These calculated values have been blurred a little, so none is exact.

Estimated binding energy (positive if they attract) (between neutral defects) for the complex formed by magnesium at the gallium position and sulfur at the arsenic position in zincblende gallium monoarsenide (F-43m, No. 216) (approximate HSE06): 2.50 eV.
Entry for the complex formed by titanium at the zirconium position and an oxygen interstitial in m-zirconium(IV) oxide: approximate HSE06 binding energy (positive if they attract) (between neutral defects) = about -0.56 eV.
For the arsenic–vacancy pair (E center) in diamond-cubic germanium, we find the approximate HSE06 binding energy (positive if they attract) (between neutral defects) to be about 1.42 eV.
For the binding energy (positive if they attract) (between neutral defects) of the complex formed by a silicon-on-carbon antisite defect and a silicon-on-carbon antisite defect in 4H-carborundum (P6_3mc, No. 186), approximate HSE06 yields about 0.36 eV.
Approximate HSE06 predicts the binding energy (positive if they attract) (between neutral defects) for the complex formed by the hydrogen interstitial and the hydrogen interstitial in cubic diindium trioxide to be about 0.07 eV.
The approximate HSE06 functional places the binding energy (positive if they attract) (between neutral defects) for N on O's site next to Ta on Zr's site in monoclinic ZrO2 (P21/c) at about 3.78 eV.
For the binding energy (positive if they attract) (between neutral defects) of the complex formed by tin at the zinc position and the oxygen vacancy in zincite (zinc monoxide), approximate HSE06 yields 0.98 eV.
In this work, the binding energy (positive if they attract) (between neutral defects) for the complex formed by cadmium at the gallium position and lithium at the gallium position in α-gallium mononitride (remark: the host may rearrange around Cd_Ga–Li_Ga(0)) at the approximate HSE06 level is 1.3 eV.
We consider the complex formed by boron at the gallium position and selenium at the arsenic position in zincblende gallium monoarsenide, for which the approximate HSE06 binding energy (positive if they attract) (between neutral defects) is about -0.2 eV.
The approximate HSE06 prediction for the binding energy (positive if they attract) (between neutral defects) of F on O's site next to F on O's site in rutile SnO2 (P42/mnm) is about -0.45 eV.
Property: binding energy (positive if they attract) (between neutral defects); system: the complex formed by nitrogen at the carbon position and nitrogen at the carbon position in 4H-carborundum; approximate HSE06 value: 0.07 eV.
Modelling the complex formed by oxygen at the arsenic position and the gallium vacancy in zincblende gallium monoarsenide (remark: v_Ga can rearrange into a lower defect) with approximate HSE06, one finds that the binding energy (positive if they attract) (between neutral defects) is about 2.17 eV.
The approximate HSE06 binding energy (positive if they attract) (between neutral defects) for Mg on Zn's site next to Mg on Zn's site in wurtzite ZnO (P63mc) is -0.02 eV.
The binding energy (positive if they attract) (between neutral defects) for the complex formed by platinum at a substitutional site and the fluorine interstitial in diamond cubic elemental silicon, according to approximate HSE06, is about 0.9 eV.
For the complex formed by lanthanum at the zirconium position and the oxygen vacancy in monoclinic ordered Hf0.5Zr0.5O2 (Pc, No. 7, chemically ordered alloy), the binding energy (positive if they attract) (between neutral defects) at the approximate HSE06 level of theory is 4.09 eV.
In approximate HSE06, the binding energy (positive if they attract) (between neutral defects) associated with a vacancy of Si next to interstitial Li in α-quartz SiO2 (P3221) (remark: the host may rearrange around v_Si–Li_i(0)) is about 5.6 eV.
In the case of the complex formed by tin at the indium position and the indium vacancy in ZB indium monophosphide (remark: Sn_In–v_In(0) can rearrange into a lower defect; Sn_In–v_In can rearrange into a lower defect; v_In(0) can rearrange into a lower defect; the host may rearrange around v_In(0); v_In can rearrange into a lower defect), the binding energy (positive if they attract) (between neutral defects) from approximate HSE06 is 0.8 eV.
The binding energy (positive if they attract) (between neutral defects) that approximate HSE06 assigns to Be on Ga's site next to Fe on Ga's site in wurtzite GaN (P63mc) is about -0.29 eV.
